1. AsYF6 (space group R-3): ML-r2SCAN+U shifted to the HSE06 gap refractive index along the c axis at 589 nm 1.56
2. MnMg3Sm2Se7 (space group P-1): ML-r2SCAN shifted to the HSE06 gap refractive index along the c axis at 589 nm 2.79